# ML estimates for known or invented materials (not simulated directly)

Compound	Space group	Theory	Splitting of the top two valence bands [eV]
lithium gold aluminum sulfide (LiAuAl2S4)	Fmm2	ML-r2SCAN	0.336